Estimates, from a fitted model

For each compound: ML-estimated bulk modulus K [GPa]; ML-estimated formation enthalpy per atom [eV/atom]; ML-estimated nanoindentation hardness [GPa]; ML-estimated melting point T_m [K]; ML-estimated thermal conductivity [W/(m K)]
PdRu 239, 0.07, 1.5, 1900, 84
Zr0.92Y0.08Ni2 161, -0.46, 9, 1700, 12.0
ZnAg2C4As4 (P6422) 25.2, 0.65, 3.2, 740, 2.18
B2Ir 311, -0.17, 20, 1800, 38.6
SrBP 65, -0.80, 6.3, 1700, 6.5
Dy4Sb2O9 94, -3.06, 6.2, 1700, 1.97
Sr(HO)2 31.8, -2.01, 2.5, 1000, 8.1
Dy2Cd17 60, -0.19, 2.0, 940, 32.6
Sn0.9Pt0.1Si2 81, 0.01, 5.8, 1000, 18.5
GaRuMoSi 212, -0.44, 7.4, 1800, 12.0
Li1.95Ba0.05TiO3 112, -2.89, 5.7, 1500, 2.52
Cd3FeRh0.75Al0.25O6 160, -1.46, 6.2, 1500, 2.88
Ir0.56Ru0.44 333, -0.03, 3.2, 2400, 97
K2CuH8S2O12 26.3, -1.41, 2.2, 630, 1.75
HfCu 123, -0.19, 3.6, 1400, 29.3
Ba1.2Sr1.8MoNbO8.5 76, -2.95, 4.6, 1700, 1.09
Ge0.5Sn0.5Co2S3 84, -0.50, 5.2, 1200, 2.37
PrScSi 67, -0.75, 3.9, 1900, 5.2
Ca2TaMoO6 167, -3.00, 10, 2300, 3.17
Dy2NiIn2O7 174, -2.63, 9, 2100, 3.08
Os3O 334, -0.09, 11, 2100, 23.2
LiFe3Os 166, 0.04, 5.6, 1500, 18.0
KPGe2O6 53, -2.13, 6.0, 1100, 2.43
Ho2Al3Ge4CN9 140, -0.93, 13, 1700, 5.0
Ta0.7W0.3B 325, -0.72, 28, 3200, 44.7
Hf3Si0.8C2Ge0.2 191, -0.98, 6.4, 2900, 25.4
CrInSe3 44.2, -0.68, 2.6, 1200, 1.77
Zn0.96Cu0.03Pb0.0018Ba0.0082CO3 (R-3c) 124, -1.68, 4.7, 1100, 3.37
KPt2Se6 31.2, -0.49, 1.6, 1000, 3.12
PrTl2.94Sn0.06 51, -0.42, 1.2, 1200, 21.7
FeAs1.2P0.8 136, -0.38, 9, 1300, 12.0
diholmium triselenide (Fddd) 53, -2.10, 2.6, 2000, 2.21